| crystal | space group | method | result |
|---|---|---|---|
| Hf4Co3Cu | P4/mmm | ML-r2SCAN meta-GGA | ⟨ε2^inter⟩ (800–2500 nm) 26.6 |
| TbNiGe | Pnma | ML-r2SCAN meta-GGA | DOS(EF) 0.579 per eV per atom |